Surrogate-model predictions for real and hypothetical materials.

We ran ML-r²SCAN on Ac4CoSn2 [C2/m] and found that its phonon-limited resistivity at 300 K is 163 μΩ cm.